strontium molybdate (112) (scheelite type) with a nickel(111) overlayer was studied in ML-r2SCAN+rVV10 with HSE06 band edges, where its E_c − E_F at the interface equals 1.06 eV.
Within ML-r2SCAN+rVV10 with HSE06 band edges, lithium carbonate (001) (zabuyelite type) with a ruthenium(0001) overlayer is found to have an E_c − E_F at the interface of 4.07 eV.
sodium chloride (001) (rock salt type) with an aluminum(001) overlayer was studied in ML-r2SCAN+rVV10 with HSE06 band edges, where its E_c − E_F at the interface equals 3.25 eV.
Within ML-r2SCAN+rVV10 with HSE06 band edges, lanthanum phosphate (010) (monazite type) with an aluminum(001) overlayer is found to have an E_c − E_F at the interface of 2.94 eV.
calcium tungstate (112) (scheelite type) with a silver(001) overlayer was studied in ML-r2SCAN+rVV10 with HSE06 band edges, where its E_c − E_F at the interface equals 1.19 eV.
Within ML-r2SCAN+rVV10 with HSE06 band edges, Hf(0001) on Al-ended LiAlO2(101) (γ-LiAlO2 structure) is found to have an E_c − E_F at the interface of 2.36 eV.
Within ML-r2SCAN+rVV10 with HSE06 band edges, disilicon dinitride oxide (110) (sinoite type) with an iridium(111) overlayer is found to have an E_c − E_F at the interface of 4.56 eV.
boron oxide (01−11) (trigonal boria type) with an osmium(0001) overlayer was studied in ML-r2SCAN+rVV10 with HSE06 band edges, where its E_c − E_F at the interface equals 3.66 eV.